Calculated results with some random noise added

[approximate HSE06] beta-SiC, B on Si's site next to C on Si's site: fixed-charge binding energy for B_Si(+1) + C_Si(0) → B_Si–C_Si(+1) = 0.92 eV
[approximate HSE06] HfO2 (space group Pca21), F occupying one O site paired with C occupying one O site at nearest-neighbour distance: binding energy in the neutral charge state = 3.2 eV
[approximate HSE06] α-quartz SiO2, single B atom replacing Si directly beside substitutional Ge on the Si site: binding energy for all-neutral constituents = -0.19 eV
[approximate HSE06] silicon, complex of F at an interstitial site and substitutional S on the Si site at nearest-neighbour separation: binding energy of the pair in charge state 0 = 1.49 eV
[approximate HSE06] theta-Al2O3 (space group C2/m), nearest-neighbor pair of N in place of one O atom and Mg at an Al site: stabilization energy of the pair in Mg_Al(-1) + N_O(-1) → Mg_Al–N_O(-2) = -1.24 eV
[approximate HSE06] beta-Ga2O3, F on O's site next to N on O's site: binding energy (positive if they attract) (F_O(+1) + N_O(+1) → F_O–N_O(+2)) = -0.22 eV
[approximate HSE06] HfZrO4 (space group Pc), Al_Hf-Al_Zr pair, an ordered alloy (remark: the host may rearrange around Al_Hf–Al_Zr(0); the host may rearrange around Al_Hf(+1); the host may rearrange around Al_Zr(+1)): binding energy at E_F = the host's own trapped hole's level = 1.02 eV
[approximate HSE06] rutile SnO2 (space group P42/mnm), Sb_Sn-V_O pair: binding energy (positive if they attract) (Sb_Sn(+1) + v_O(+2) → Sb_Sn–v_O(+3)) = -0.75 eV
[approximate HSE06] quartz-type GeO2, single Al atom replacing Ge adjacent to Al on the Ge sublattice (remark: the host may rearrange around Al_Ge–Al_Ge(+1); a lower state of Al_Ge–Al_Ge(+1) may be missing): binding energy for Al_Ge(0) + Al_Ge(+1) → Al_Ge–Al_Ge(+1) = 1.89 eV
[approximate HSE06] bixbyite In2O3 (space group Ia-3), titanium at an indium site paired with a vacant oxygen site: pair binding energy for a Fermi level at the conduction band's bottom = -0.3 eV
[approximate HSE06] wurtzite GaN (space group P63mc), missing Ga atom beside substitutional B on the Ga sublattice (remark: B_Ga–v_Ga(+2) can rearrange into a lower defect; the host may rearrange around B_Ga–v_Ga(+2); B_Ga–v_Ga can rearrange into a lower defect): complex binding energy for total charge +2 = 0.94 eV
[approximate HSE06] zinc-blende GaAs, substitutional arsenic on the gallium sublattice next to silicon on the gallium site: complex binding energy, As_Ga(0) + Si_Ga(+1) → As_Ga–Si_Ga(+1) = 0.07 eV
[approximate HSE06] hexagonal La2O3, N on the O sublattice and the V_La defect side by side (remark: N_O(+4) may not be converged): binding energy (positive if they attract) (N_O(+4) + v_La(-3) → N_O–v_La(+1)) = 3.54 eV
[approximate HSE06] wurtzite ZnO, O vacancy next to N substituting for O: reaction energy gain for N_O(0) + v_O(+2) → N_O–v_O(+2) = 0.34 eV
[approximate HSE06] C-type Y2O3, V_O defect as a nearest neighbour of a single Si atom replacing Y: binding energy for E_F pinned at mid-gap = 0.66 eV
[approximate HSE06] rhombohedral perovskite LaAlO3, substitutional N on the O sublattice paired with N replacing an O atom: binding energy (positive if they attract) (Fermi level at mid-gap) = -0.55 eV
[approximate HSE06] InGaZnO4 (space group P2/m), Li on the Zn sublattice paired with a vacancy left by a missing In atom at nearest-neighbour distance, an ordered alloy (remark: Li_Zn–v_In(-4) may not be converged; Li_Zn–v_In can rearrange into a lower defect): binding energy (positive if they attract) (Fermi level at the conduction band's bottom) = -0.88 eV
[approximate HSE06] monoclinic ZrO2, first-neighbour pair formed by one Ca atom in place of a host Zr atom and the Sc_Zr substitutional defect: binding energy (positive if they attract) (Fermi level at mid-gap) = -0.42 eV
[approximate HSE06] zinc-blende BN, one O atom in place of a host N atom as a nearest neighbour of a vacant B site: binding energy (positive if they attract) (Fermi level at mid-gap) = 3.79 eV
[approximate HSE06] zinc-blende AlAs, complex of substitutional Be on the Al sublattice and a V_Al vacancy (remark: the host may rearrange around Be_Al–v_Al(0); Be_Al–v_Al can rearrange into a lower defect; v_Al(+1) can rearrange into a lower defect; v_Al can rearrange into a lower defect): fixed-charge binding energy for Be_Al(-1) + v_Al(+1) → Be_Al–v_Al(0) = 0.85 eV
[approximate HSE06] diamond, complex of As substituting for C and S in place of one C atom: binding energy (positive if they attract) (As_C(+1) + S_C(+1) → As_C–S_C(+2)) = -1.47 eV
[approximate HSE06] β-Si3N4 (space group P63/m), O interstitial beside Mg replacing a Si atom (remark: Mg_Si–O_i can rearrange into a lower defect): fixed-charge binding energy for Mg_Si(-1) + O_i(0) → Mg_Si–O_i(-1) = 1.2 eV
[approximate HSE06] zinc-blende InP, N_P-V_In pair (remark: N_P–v_In(+3) can rearrange into a lower defect; the host may rearrange around N_P–v_In(+3); N_P–v_In can rearrange into a lower defect; v_In(0) can rearrange into a lower defect; the host may rearrange around v_In(0); v_In can rearrange into a lower defect): complex binding energy with E_F at the valence band's top = 2.22 eV
[approximate HSE06] zinc-blende SiGe, nearest-neighbour configuration of Sn occupying one Ge site and the V_Ge defect, an ordered alloy (remark: Sn_Ge–v_Ge(0) can rearrange into a lower defect; Sn_Ge(0) can rearrange into a lower defect; v_Ge(0) can rearrange into a lower defect): binding energy (positive if they attract) (between neutral defects) = 0.68 eV